Surrogate-model predictions

{"formula": "bixbyite In2O3", "case": "Ni at an interstitial site in the first coordination shell of Mn on the In sublattice", "xc": "surrogate HSE06", "remark": "shallow levels aren't counted", "transition level above valence band (+3/+2) [eV]": 0.45}
{"formula": "HfZrO4", "sg": "Pc", "case": "vacancy of Hf next to interstitial O, an ordered alloy", "xc": "ML-HSE06", "remark": "shallow levels aren't counted", "transition level above valence band (0/-1) [eV]": 1.83}
{"formula": "Ge-I", "case": "C substituting for Ge immediately neighbouring Ba occupying one Ge site", "xc": "ML-estimated HSE06", "remark": "shallow levels aren't counted", "transition level for -1/-2 relative to the VBM [eV]": 0.71}
{"formula": "α-quartz SiO2", "case": "nearest-neighbor pair of a Be_i interstitial and substitutional Zr on the Si sublattice", "xc": "ML-predicted HSE06", "remark": "shallow levels aren't counted", "+2/+1 charge-state transition energy above the VBM [eV]": 4.72}
{"formula": "α-Al2O3", "case": "substitutional Ba on the Al sublattice paired with W in place of one Al atom", "xc": "ML-predicted HSE06", "remark": "shallow levels aren't counted", "+2/+1 thermodynamic level (from VBM) [eV]": 3.02}
{"formula": "monoclinic ZrO2", "case": "substitutional Nb on the Zr site and a single Ni interstitial side by side", "xc": "surrogate HSE06", "remark": "shallow levels aren't counted", "thermodynamic +2/+1 level above the valence band [eV]": 2.88}
{"formula": "rutile GeO2", "sg": "P42/mnm", "case": "Ga on Ge's site next to Zr on Ge's site", "xc": "surrogate HSE06", "remark": "shallow levels aren't counted", "transition level above valence band (0/-1) [eV]": 0.31}
{"formula": "wurtzite AlN", "case": "C_N substitutional defect paired with the Na_i defect at nearest-neighbour distance", "xc": "ML-estimated HSE06", "remark": "shallow levels aren't counted", "energy of the +2/+1 transition above the valence band top [eV]": 0.07}
{"formula": "hafnon, HfSiO4", "case": "Mn_Hf-V_Hf complex", "xc": "surrogate HSE06", "remark": "shallow levels aren't counted", "-3/-4 level, VBM-referenced [eV]": 2.56}
{"formula": "BN", "sg": "F-43m", "case": "Fe-on-B substitution adjacent to H at an interstitial site", "xc": "ML-HSE06", "remark": "shallow levels aren't counted", "transition level above valence band (0/-1) [eV]": 4.85}
{"formula": "polar orthorhombic HfO2", "case": "Li at a site normally held by Hf directly beside Sn at a site normally held by Hf", "xc": "ML-estimated HSE06", "remark": "shallow levels aren't counted", "-3/-5 level, VBM-referenced [eV]": 5.04}
{"formula": "silicon", "case": "nearest-neighbor pair of Se at a Si site and Ag at a Si site", "xc": "surrogate HSE06", "remark": "shallow levels aren't counted", "transition level for 0/-1 relative to the VBM [eV]": 0.96}
{"formula": "beta-Ga2O3", "sg": "C2/m", "case": "Fe at a site normally held by Ga with I on the O sublattice as its nearest neighbour", "xc": "surrogate HSE06", "remark": "shallow levels aren't counted", "energy of the +2/+1 transition above the valence band top [eV]": 0.78}
{"formula": "4H-SiC", "sg": "P63mc", "case": "1NN complex of the Sb-on-C substitution with Sb substituting for C", "xc": "ML-HSE06", "remark": "shallow levels aren't counted", "+2/+1 level, VBM-referenced [eV]": 2.98}
{"formula": "rock-salt MgO", "case": "F at a site normally held by O directly beside the P_O substitutional defect", "xc": "surrogate HSE06", "remark": "shallow levels aren't counted", "E(+6/+4) − E_VBM [eV]": 0.21}
{"formula": "In0.5Ga0.5As, with In and Ga in alternate (001) planes (the real alloy is mostly random)", "case": "vacancy of In next to interstitial Cl", "xc": "ML-estimated HSE06", "remark": "shallow levels aren't counted", "transition level above valence band (0/-1) [eV]": 0.3}
{"formula": "beta-Si3N4", "case": "substitutional Ca on the Si sublattice next to interstitial Na", "xc": "estimated HSE06", "remark": "shallow levels aren't counted", "location of ε(0/-1) above the valence band edge [eV]": 1.28}
{"formula": "bixbyite Sc2O3", "case": "interstitial Fe atom with Al substituting for Sc as its nearest neighbour", "xc": "estimated HSE06", "remark": "shallow levels aren't counted", "thermodynamic charge transition level (+3/+2) from the valence band [eV]": 1.6}
{"formula": "InGaZnO4", "sg": "P2/m", "case": "S atom occupying an O site beside As replacing an O atom, an ordered alloy", "xc": "ML-predicted HSE06", "remark": "shallow levels aren't counted", "transition level above valence band (+3/+2) [eV]": 1.26}
{"formula": "rutile SnO2", "sg": "P42/mnm", "case": "nearest-neighbor pair of interstitial nickel and a nitrogen atom occupying an oxygen site", "xc": "ML-predicted HSE06", "remark": "shallow levels aren't counted", "ε(+2/+1) referenced to the valence band edge [eV]": 1.21}
{"formula": "orthorhombic Si2N2O", "case": "Y atom occupying a Si site paired with a Li_i interstitial", "xc": "estimated HSE06", "remark": "shallow levels aren't counted", "energy of the 0/-2 transition above the valence band top [eV]": 5.78}